Estimated by a model fitted to DFT

{"formula": "P63/mmc Zn(0001) on Pnma TiB(101)", "xc": "surrogate r²SCAN+rVV10", "work per unit area to separate the interface into two free surfaces [J/m²]": 3.2}
{"formula": "hexagonal TaGe2 (10-10)/cubic MgAu (110)", "xc": "surrogate r²SCAN+rVV10", "work per unit area to separate the interface into two free surfaces [J/m²]": 1.98}
{"formula": "cubic ErSb (100)/cubic BeSe (110)", "xc": "surrogate r²SCAN+rVV10", "remark": "this method failed a lab check: work of separation", "work per unit area to separate the interface into two free surfaces [J/m²]": 0.42}
{"formula": "P63/mcm Hf5Al3N(10-10) on Pm-3m LaSn3(110)", "xc": "surrogate r²SCAN+rVV10", "work per unit area to separate the interface into two free surfaces [J/m²]": 2.57}